Estimated by a model fitted to DFT

estimated r2SCAN+rVV10 predicts that P63/mmc La(0001) on P42/mnm TaO2(101) has an interface separation energy of 2.13 J m⁻².
estimated r2SCAN+rVV10 gives a cubic TbHg(110)/orthorhombic BaI2(001) stack (remark: this method failed a lab check: work of separation) an interface separation energy of 0.72 J m⁻².
estimated r2SCAN+rVV10 predicts that Sc(0001) in contact with YSi(010) (remark: this method has passed no lab check, and failed one on pairs that react) has a work of interfacial separation per unit area of 2.05 J m⁻².
estimated r2SCAN+rVV10 predicts that an orthorhombic NiGe(101)/body-centered cubic K(110) stack has an interface separation energy of 1.19 J m⁻².
estimated r2SCAN+rVV10 predicts that a cubic Ir(110)/trigonal Tm2O2S(0001) stack (remark: this method failed a lab check: work of separation) has an interface separation energy of 2.06 J m⁻².
estimated r2SCAN+rVV10 gives a H-phase Ti2AlN(0001)/chalcopyrite AgInTe2(110) stack (remark: this method failed a lab check: work of separation) an interface separation energy of 2.51 J m⁻².
estimated r2SCAN+rVV10 predicts that R-3m Cs2O(0001) on P63/mmc BN(0001) has an interface separation energy of 0.28 J m⁻².
estimated r2SCAN+rVV10 predicts that Ccce AuSn4(010) on Pnma ThSe2(100) (remark: this method failed a lab check: work of separation) has an interface separation energy of 0.47 J m⁻².
estimated r2SCAN+rVV10 predicts that Pm-3m ScRh3(100) on Fm-3m LaMg3(111) has an interface separation energy of 3.65 J m⁻².
estimated r2SCAN+rVV10 predicts that a monoclinic HfS3(001)/cubic ZnTe(110) stack has an interface separation energy of 0.21 J m⁻².
estimated r2SCAN+rVV10 gives I4/mmm MoSi2(110) on P63/mmc MoTe2(0001) (remark: this method failed a lab check: work of separation) an interface separation energy of 0.83 J m⁻².
estimated r2SCAN+rVV10 gives a CsCl-type PrMg(110)/cubic Nb3Ge(100) stack an interface separation energy of 2.62 J m⁻².
estimated r2SCAN+rVV10 gives an orthorhombic TaVO5(100)/tetragonal SnO2(101) stack an interface separation energy of 0.49 J m⁻².
estimated r2SCAN+rVV10 predicts that a tetragonal AgGaS2(101)/body-centered cubic Ag3PO4(110) stack has an interface separation energy of 0.81 J m⁻².
estimated r2SCAN+rVV10 predicts that a tetragonal TiSb2(110)/trigonal SiO2(01-11) stack (remark: this method failed a lab check: work of separation) has an interface separation energy of 1.29 J m⁻².
estimated r2SCAN+rVV10 predicts that a hexagonal Mg(10-11)/hexagonal MnSb(10-10) stack has an interface separation energy of 1.54 J m⁻².
estimated r2SCAN+rVV10 gives a cubic GaAs(110)/yellow TlI(111) stack an interface separation energy of 0.53 J m⁻².
estimated r2SCAN+rVV10 predicts that a hexagonal InN(11-20)/orthorhombic BaPdS2(110) stack has an interface separation energy of 0.96 J m⁻².
estimated r2SCAN+rVV10 gives Fd-3m PrPt2(100) on P-4m2 InGaP2(112) [zincblende (110)] (remark: this method failed a lab check: work of separation) an interface separation energy of 2.21 J m⁻².
estimated r2SCAN+rVV10 predicts that a rhombohedral Bi3Se4(0001)/cubic CoSi2(111) stack has an interface separation energy of 1.02 J m⁻².
estimated r2SCAN+rVV10 gives a L12 NbRh3(100)/sulvanite-type Cu3VSe4(110) stack (remark: this method failed a lab check: work of separation) an interface separation energy of 2.01 J m⁻².
estimated r2SCAN+rVV10 predicts that a tetragonal Nb3Si2(110)/trigonal PtS2(0001) stack (remark: this method failed a lab check: work of separation) has an interface separation energy of 2.45 J m⁻².
estimated r2SCAN+rVV10 predicts that a trigonal AlPO4(0001)/trigonal Se(10-10) stack has an interface separation energy of 0.5 J m⁻².
estimated r2SCAN+rVV10 gives a cubic CsPbF3(100)/TiO2(100) (P4_2/mnm) stack an interface separation energy of 0.47 J m⁻².
estimated r2SCAN+rVV10 predicts that TiN(001) in contact with YOF(0001) (remark: this method failed a lab check: a work of adhesion's change between two substrates) has a work of interfacial separation per unit area of 0.57 J m⁻².
estimated r2SCAN+rVV10 gives a body-centered cubic Ta(110)/hexagonal MoC(11-20) stack an interface separation energy of 5.13 J m⁻².
estimated r2SCAN+rVV10 gives an orthorhombic V6Si5(010)/cubic Ag2O(100) stack (remark: this method failed a lab check: work of separation) an interface separation energy of 3.87 J m⁻².
estimated r2SCAN+rVV10 predicts that a tetragonal Ir3Si(001)/hexagonal LaCu2(10-11) stack has an interface separation energy of 3.98 J m⁻².
estimated r2SCAN+rVV10 gives P21/m NbSe3(001) on Pm-3m CoAl(110) an interface separation energy of 1.69 J m⁻².
estimated r2SCAN+rVV10 gives I41md NbAs(001) on I4/mcm V5Si3(100) an interface separation energy of 5.95 J m⁻².
estimated r2SCAN+rVV10 gives P-3m1 Ta2C(0001) on P63/mmc LaSeF(0001) (remark: this method failed a lab check: work of separation) an interface separation energy of 1.16 J m⁻².
estimated r2SCAN+rVV10 predicts that Ca(001) in contact with ZnTiO3(10−14) (remark: this method failed a lab check: a work of adhesion's change between two substrates) has a work of interfacial separation per unit area of 2.1 J m⁻².